Machine-learning estimates, not calculations

Os(0001) on ZrC(001) (rock salt structure)
functional: surrogate r2SCAN+rVV10
remark: this method has passed no lab check, and failed one on pairs that react
work of separation: 3.41 J/m²

P2/c YTaO4(001) on Cm AlGa3N4(010) [wurtzite (11-20)]
functional: surrogate r2SCAN+rVV10
work of separation: 2.41 J/m²

BaMgF₄(010) (Cmc2₁) on RbSmS₂(101̄4) (R3̄m)
functional: surrogate r2SCAN+rVV10
work of separation: 0.66 J/m²

SrMg₂N₂(101̄1) (P3̄m1) on Te(101̄0) (P3₁21)
functional: surrogate r2SCAN+rVV10
work of separation: 0.59 J/m²

LuRh₂(110) (Fd3̄m) on ZrO₂(100) (P4₂/nmc)
functional: surrogate r2SCAN+rVV10
remark: this method failed a lab check: work of separation
work of separation: 2.02 J/m²

Sc₃InN(110) (Pm3̄m) on Pd₃S(001) (Cmcm)
functional: surrogate r2SCAN+rVV10
work of separation: 3.9 J/m²

Cmce Ga(100) on Pnma GeSe(100)
functional: surrogate r2SCAN+rVV10
remark: this method failed a lab check: work of separation
work of separation: 0.62 J/m²

Pm-3m LaZn(111) on P42/mnm IrO2(101)
functional: surrogate r2SCAN+rVV10
work of separation: 4.41 J/m²

Al(100) (Fm3̄m) on BaMoO₄(101) (I4₁/a)
functional: surrogate r2SCAN+rVV10
remark: this method failed a lab check: work of separation
work of separation: 0.57 J/m²

I4/mcm Co2B(211) on P4/nmm CuMnAs(001)
functional: surrogate r2SCAN+rVV10
work of separation: 3.56 J/m²

TiSi₂(111) (Fddd) on NbIr₃(100) (Pm3̄m)
functional: surrogate r2SCAN+rVV10
work of separation: 5.04 J/m²

TbTe(100) (Fm3̄m) on TiB(001) (Pnma)
functional: surrogate r2SCAN+rVV10
work of separation: 1.95 J/m²

Cs(110) (Im3̄m) on LaZn(100) (Pm3̄m)
functional: surrogate r2SCAN+rVV10
work of separation: 0.55 J/m²

P6/mmm LaGa2(0001) on P6/mmm TaB2(10-12)
functional: surrogate r2SCAN+rVV10
work of separation: 2.85 J/m²

KZnF₃(110) (Pm3̄m) on LaSeF(101̄2) (P6₃/mmc)
functional: surrogate r2SCAN+rVV10
work of separation: 1.09 J/m²

Pm-3m NdCd(111) on Pnma YFeO3(110)
functional: surrogate r2SCAN+rVV10
remark: this method failed a lab check: work of separation
work of separation: 2.6 J/m²

Ba₃MgNb₂O₉(011̄1) (P3̄m1) on CaS(100) (Fm3̄m)
functional: surrogate r2SCAN+rVV10
work of separation: 1.61 J/m²

CoPt(101) (P4/mmm) on NdCd(111) (Pm3̄m)
functional: surrogate r2SCAN+rVV10
work of separation: 3.4 J/m²

YPt₂(100) (Fd3̄m) on HoTe(100) (Fm3̄m)
functional: surrogate r2SCAN+rVV10
work of separation: 2 J/m²

TiGa₃(001) (I4/mmm) on GaN(101̄0) (P6₃mc)
functional: surrogate r2SCAN+rVV10
remark: this method failed a lab check: work of separation
work of separation: 2.08 J/m²

LiZn(110) (Fd3̄m) on SrMg(100) (Pm3̄m)
functional: surrogate r2SCAN+rVV10
work of separation: 1.46 J/m²

P21/c ZrO2(110) on R-3m RbHoSe2(0001)
functional: surrogate r2SCAN+rVV10
work of separation: 0.28 J/m²

SeO₂(100) (P4₂/mbc) on RuGa₂(010) (Fddd)
functional: surrogate r2SCAN+rVV10
work of separation: 0.83 J/m²

Ce(111) on top of La₂O₃(0001)
functional: surrogate r2SCAN+rVV10
remark: this method failed a lab check: a work of adhesion's change between two substrates
work of separation: 1.28 J/m²

P63/mmc Nb2GaC(0001) on Pnma PdGe(111)
functional: surrogate r2SCAN+rVV10
work of separation: 3.95 J/m²

Cr₂AlC(101̄0) (P6₃/mmc) on PdCoO₂(011̄2) (R3̄m)
functional: surrogate r2SCAN+rVV10
work of separation: 2.59 J/m²

ScAl₃(110) (Pm3̄m) on LaScO₃(100) (Pnma)
functional: surrogate r2SCAN+rVV10
remark: this method failed a lab check: work of separation
work of separation: 1.96 J/m²

C2/m Ga4GeO8(001) on Pm-3m KHgF3(110)
functional: surrogate r2SCAN+rVV10
work of separation: 1.68 J/m²

K₂O(111) (Fm3̄m) on Ca₂AsI(0001) (R3̄m)
functional: surrogate r2SCAN+rVV10
work of separation: 0.26 J/m²

MoSi₂(001) (I4/mmm) on ZrPtGe(001) (Pnma)
functional: surrogate r2SCAN+rVV10
work of separation: 3.34 J/m²

Pm-3m ScPt3(111) on Fm-3m Al(110)
functional: surrogate r2SCAN+rVV10
work of separation: 3.49 J/m²

YMg(110) (Pm3̄m) on BaCu₂Se₂(001) (Pnma)
functional: surrogate r2SCAN+rVV10
remark: this method failed a lab check: work of separation
work of separation: 2.51 J/m²